Estimated by a model fitted to DFT

compound & space group & system & functional & remark & result \\
\hline
diamond cubic Si & - & one F atom in an interstitial position directly beside Mn occupying one Si site & ML-HSE06 & - & binding energy, neutral complex from neutral partners 1.46 eV \\
monoclinic HfO2 & - & substitutional tungsten on the hafnium sublattice paired with tungsten substituting for hafnium & surrogate HSE06 & - & fixed-charge binding energy (q = 0) 0.17 eV \\
monoclinic ZrO2 & P21/c & B_Zr-O_i pair & estimated HSE06 & - & association energy for B_Zr(-1) + O_i(0) → B_Zr–O_i(-1) 0.69 eV \\
4H-SiC & - & P_Si-Sb_C pair & ML-estimated HSE06 & shallow levels aren't counted & energy of the +2/0 transition above the valence band top 2.64 eV \\
beta-Si3N4 & - & single Y atom replacing Si and Hf substituting for Si on neighbouring sites & surrogate HSE06 & - & binding energy (positive if they attract) (Hf_Si(0) + Y_Si(-1) → Hf_Si–Y_Si(-1)) 0.05 eV \\
bulk hexagonal BN & - & C_N-Y_B complex & ML-predicted HSE06 & shallow levels aren't counted & +1/0 ionization level above the VBM 1.15 eV \\
alpha-Al2O3 & R-3c & Ba in place of one Al atom paired with Si replacing an Al atom & ML-estimated HSE06 & shallow levels aren't counted & ε(0/-2) − E_V 7.29 eV \\
anatase TiO2 & - & nearest-neighbor pair of hafnium on the titanium site and arsenic in place of one titanium atom & ML-HSE06 & - & binding energy for As_Ti(-1) + Hf_Ti(0) → As_Ti–Hf_Ti(-1) 0.09 eV \\
low quartz (SiO2) & - & P on O's site next to interstitial O & surrogate HSE06 & - & neutral binding energy 4.23 eV \\
β-Ga2O3 & C2/m & Be_Ga-La_Ga complex & ML-estimated HSE06 & - & binding energy when E_F lies at the conduction band's bottom 0.4 eV \\
wurtzite GaN & - & Y on Ga's site next to a vacancy of Ga & ML-HSE06 & - & binding energy of the complex formed via Y_Ga(0) + v_Ga(-3) → Y_Ga–v_Ga(-3) 0.57 eV \\
wurtzite AlN & - & Sn at the Al position adjacent to the vanadium interstitial & estimated hybrid DFT (HSE06) & shallow levels aren't counted & (0/-1) thermodynamic transition level above the valence band edge 4.75 eV \\
zinc-blende ZnTe & - & W_i in the +1 charge state & ML-estimated r2SCAN & - & hopping barrier for long-range diffusion 1.06 eV \\